Machine-learning estimates, not calculations

formula, theory, remark, result
cubic LaPb3(100)/orthorhombic antiperovskite Sr3SiO(010), estimated r²SCAN+rVV10, this method failed a lab check: work of separation, work of interfacial separation 1.18 J/m²
Be(0001) in contact with TeO2(101) (paratellurite structure), estimated r²SCAN+rVV10, this method failed a lab check: a work of adhesion's change between two substrates, work of separation (WoS) 0.96 J/m²
hexagonal NbSi2(10-10)/chalcopyrite AgGaTe2(101), estimated r²SCAN+rVV10, this method failed a lab check: work of separation, work of interfacial separation 1.66 J/m²
Fm-3m Co2MnSi(111) on Fm-3m Ag(111), estimated r²SCAN+rVV10, -, work of interfacial separation 2.66 J/m²
I4/mcm V5Si3(101) on Pnma ZrGe(010), estimated r²SCAN+rVV10, -, work of interfacial separation 3.21 J/m²
orthorhombic W2C(101)/cubic NaBr(110), estimated r²SCAN+rVV10, this method failed a lab check: work of separation, work of interfacial separation 0.92 J/m²
Fm-3m Fe3Al(100) on Pa-3 RuSe2(100), estimated r²SCAN+rVV10, this method failed a lab check: work of separation, work of interfacial separation 2.7 J/m²
cubic LaNi2(100)/SiO2(001) (P41212), estimated r²SCAN+rVV10, this method failed a lab check: work of separation, work of interfacial separation 4.14 J/m²
trigonal MgBr2(0001)/rhombohedral TlErS2(0001), estimated r²SCAN+rVV10, -, work of interfacial separation 0.16 J/m²
Pm-3n Mo3Ge(110) on Fm-3m PbS(100), estimated r²SCAN+rVV10, this method failed a lab check: work of separation, work of interfacial separation 2.54 J/m²
hexagonal TaB2(0001)/trigonal BaMg2Sb2(0001), estimated r²SCAN+rVV10, this method failed a lab check: work of separation, work of interfacial separation 2.16 J/m²
cubic CsBr(110)/tetragonal AgAlSe2(101), estimated r²SCAN+rVV10, -, work of interfacial separation 0.35 J/m²
Pm-3m NdCd(100) on Fm-3m HfN(100), estimated r²SCAN+rVV10, -, work of interfacial separation 1.78 J/m²
tetragonal Ti5Si4(101)/hexagonal YB2(10-11), estimated r²SCAN+rVV10, -, work of interfacial separation 2.88 J/m²
Pm-3m ScAl3(110) on P63mc PbI2(0001), estimated r²SCAN+rVV10, this method failed a lab check: work of separation, work of interfacial separation 0.5 J/m²
Pnnm CuSe2(010) on Cmc21 WP2(010), estimated r²SCAN+rVV10, -, work of interfacial separation 1.11 J/m²
hexagonal Pt2Si3(10-10)/orthorhombic InS(100), estimated r²SCAN+rVV10, this method failed a lab check: work of separation, work of interfacial separation 0.89 J/m²
Cmcm VB(010) on P63/mmc Dy(0001), estimated r²SCAN+rVV10, -, work of interfacial separation 3.83 J/m²
cubic YH2(110)/chalcopyrite MgGeP2(100), estimated r²SCAN+rVV10, this method failed a lab check: work of separation, work of interfacial separation 2.05 J/m²
P4/mmm FePt(100) on P63/mcm Zr5Al3C(10-11), estimated r²SCAN+rVV10, -, work of interfacial separation 4.09 J/m²
α-Al(111)/β-Mo2N(101), estimated r²SCAN+rVV10, -, work of interfacial separation 4.51 J/m²
tetragonal TiGa3(001)/SiO2(001) (I-42d), estimated r²SCAN+rVV10, this method failed a lab check: work of separation, work of interfacial separation 1.9 J/m²
rhombohedral MgB9N(0001)/β-K2SO4(100), estimated r²SCAN+rVV10, -, work of interfacial separation 0.91 J/m²
fcc Pd(100)/rhombohedral KLaS2(10-14), estimated r²SCAN+rVV10, this method failed a lab check: work of separation, work of interfacial separation 1.51 J/m²
hexagonal Zn(0001)/tetragonal FePt(101), estimated r²SCAN+rVV10, -, work of interfacial separation 3.33 J/m²
orthorhombic Y3Ge5(010)/trigonal SiO2(10-10), estimated r²SCAN+rVV10, this method failed a lab check: work of separation, work of interfacial separation 2.65 J/m²
Ce(111) in contact with TiAl-terminated Ti3AlC(001) (antiperovskite structure), estimated r²SCAN+rVV10, "this method has passed no lab check, and failed one on pairs that react", work of separation (WoS) 2.56 J/m²
cubic ZrIr3(110)/tetragonal Sr3Ti2O7(001), estimated r²SCAN+rVV10, this method failed a lab check: work of separation, work of interfacial separation 1.96 J/m²
cubic AuZn(111)/tetragonal CsAgO(100), estimated r²SCAN+rVV10, this method failed a lab check: work of separation, work of interfacial separation 0.73 J/m²
Fm-3m TbTe(100) on P63/mmc SrCuAs(0001), estimated r²SCAN+rVV10, this method failed a lab check: work of separation, work of interfacial separation 0.64 J/m²
tetragonal SmSF(001)/hexagonal WS2(0001), estimated r²SCAN+rVV10, -, work of interfacial separation 0.25 J/m²
hexagonal Mg(0001)/rhombohedral NaInSe2(11-20), estimated r²SCAN+rVV10, this method failed a lab check: work of separation, work of interfacial separation 1.03 J/m²